Estimated by a model fitted to DFT

formula, functional, remark, W_sep [J m⁻²]
AlP(111)A/Ga₂Te₅(100), surrogate r2SCAN+rVV10, -, 0.9
SrAs(101̄0)/CaS(100), surrogate r2SCAN+rVV10, -, 0.7
Fm-3m Pb(111) on P4/mbm YB4(100), surrogate r2SCAN+rVV10, -, 1.8
TaO₂(101)/CaH₂(011), surrogate r2SCAN+rVV10, this method failed a lab check: work of separation, 1.6
R-3c AlF3(10-14) on F-43m TiNiSn(110), surrogate r2SCAN+rVV10, -, 1
SrSn₂As₂(0001)/V₃Si(110), surrogate r2SCAN+rVV10, -, 2.6
Ama2 Sr2GeSe4(010) on Pnma Sr3GeO(100), surrogate r2SCAN+rVV10, -, 1.5
CoSn₂(110)/YRh₂(111), surrogate r2SCAN+rVV10, -, 3.8